| formula | space group | case | functional | remark | result |
|---|---|---|---|---|---|
| hexagonal AgInZr | P6₃/mmc | - | ML-r2SCAN meta-GGA | - | bulk modulus 105 GPa |
| tetragonal Ba₂O₃₂Si₈Ti₄W₃ | I422 | lanthanum at the barium position, in the growth limit that most favours this defect | ML-r2SCAN with HSE06 band edges | further charges may be stable | defect formation energy with EF halfway between the VBM and CBM 0.6 eV |
| CoSi₂(111) [Fm-3m] deposited on ZnO(11-20) [P6₃mc] | - | - | ML-r2SCAN+rVV10 with HSE06 band edges | this method failed a lab check | barrier height ΦBn -0.1 eV |
| amorphous SiO2/HfO2 with an oxide layer of 50% Dy and 50% Zr | - | - | ML-r2SCAN meta-GGA | a learned potential made the glass; this method failed a lab check; the HfO2 is largely crystalline | ΔVth -0.23 V |
| tetragonal Al₂IrTi₄V | P4/mmm | (301) face | ML-r2SCAN meta-GGA | - | surface formation energy 2.2 J m-2 |
| crystalline CrTa on amorphous HfO2 with 7 O/nm² between them | - | - | ML-r2SCAN meta-GGA | a learned potential made the glass; this method failed a lab check | WF_eff 4.3 eV |
| cubic Cd₄Cu₄Mn₇O₂₄Pd | Pa-3 | (100) face | ML-r2SCAN+U | - | valence band maximum below the vacuum level 5.9 eV |
| AgGaGeSnP4 | I-4 | (100) surface | ML-r2SCAN+rVV10 | - | valence band maximum below the vacuum level 5.2 eV |